Calculated results with some random noise added

approximate HSE06 predicts that the 0 state of He(i) in InP (zinc-blende) has an activation energy for migration (in all three dimensions) of 0.7 eV.
approximate HSE06 predicts that a nearest-neighbor pair of Sc in place of one Zr atom and N on the O site in monoclinic ZrO2 (P21/c) (remark: the host may rearrange around N_O–Sc_Zr(+3)) has a fixed-charge binding energy (q = +3) of 1.36 eV.
approximate HSE06 gives a magnesium atom occupying a titanium site paired with substitutional magnesium on the titanium sublattice in rutile (TiO2) (remark: sensitive to the host's soft mode; Mg_Ti–Mg_Ti(-4) may not be converged) a binding energy (positive if they attract) (Fermi level at mid-gap) of 0.23 eV.
approximate HSE06 predicts that the nearest-neighbour configuration of the P-on-Se substitution and an empty W lattice site in bulk 2H-WSe2 (remark: P_Se–v_W can rearrange into a lower defect) has a Fermi-level-dependent binding energy at mid-gap of 0.41 eV.
approximate HSE06 predicts that a nitrogen atom occupying an oxygen site next to a phosphorus atom occupying a silicon site in zircon, ZrSiO4 has a binding energy when E_F lies at mid-gap of 1.17 eV.
approximate HSE06 predicts that the Sn_Si-Na_i complex in quartz (SiO2) (P3221) has a binding energy (positive if they attract) (between neutral defects) of 2.24 eV.
approximate HSE06 gives a complex of an Al_Ga substitution and Mg substituting for Ga in β-Ga2O3 (C2/m) a thermodynamic charge transition level (0/-1) from the valence band of 0.33 eV.
approximate HSE06 predicts that B on Si's site next to interstitial H in Si2N2O (Cmc21) has a E_B (neutral) of 5.06 eV.
approximate HSE06 predicts that Al on Si's site next to B on Si's site in zircon-type HfSiO4 (remark: the host may rearrange around Al_Si–B_Si(+1); Al_Si–B_Si can rearrange into a lower defect) has a transition level above valence band (+1/0) of 0.15 eV.
approximate HSE06 predicts that the nearest-neighbour configuration of Sn at a site normally held by Si and the S-on-Si substitution in Si-I has a binding energy (positive if they attract) (between neutral defects) of 0.59 eV.
approximate HSE06 predicts that the 1NN complex of Ga at a site normally held by Zn with an extra H atom between lattice sites in crystalline InGaZnO4, with Ga and Zn ordered in rows (remark: at or just beyond a band edge in HSE06) has a E_C − ε(+2/0) of 0 eV.
approximate r2SCAN gives Zr interstitial carrying total charge +2 in monoclinic HfO2 a rate-limiting migration barrier (along [1 0 1]) of 2.03 eV.